Machine-learning estimates, not calculations

crystal, case, method, remark, result
monoclinic ZrO2, Sr on Zr's site next to interstitial Mn, surrogate HSE06, -, binding energy (positive if they attract) (between neutral defects) 4.83 eV
θ-Al2O3, complex of Ga at an O site and Ge replacing an Al atom, estimated HSE06, -, reaction energy gain for Ga_O(-1) + Ge_Al(+1) → Ga_O–Ge_Al(0) 1.88 eV
cubic BN, extra Cr atom between lattice sites directly beside a single Mn atom replacing B, ML-estimated HSE06, shallow levels aren't counted, +1/0 charge-state transition energy above the VBM 3.03 eV
w-AlN, interstitial Cr atom adjacent to S at a site normally held by N, surrogate HSE06, shallow levels aren't counted, thermodynamic +1/0 level above the valence band 4.74 eV
"crystalline InGaZnO4, with Ga and Zn ordered in rows", 1NN complex of the Ga monovacancy with Be occupying one Ga site, ML-predicted HSE06, -, complex binding energy for total charge -4 -1.02 eV
zinc-blende SiGe, "I-on-Ge substitution adjacent to Sn substituting for Ge, an ordered alloy", ML-HSE06, shallow levels aren't counted, location of ε(+2/+1) above the valence band edge 0.53 eV
rutile SnO2, Ga on O's site next to Ta on Sn's site, ML-estimated HSE06, -, binding energy of the pair in charge state 0 0.9 eV
germanium, one Al atom in place of a host Ge atom and a single Fe interstitial side by side, ML-predicted HSE06, -, charge-conserving binding energy for Al_Ge(-1) + Fe_i(+1) + h⁺ → Al_Ge–Fe_i(+1) 0.59 eV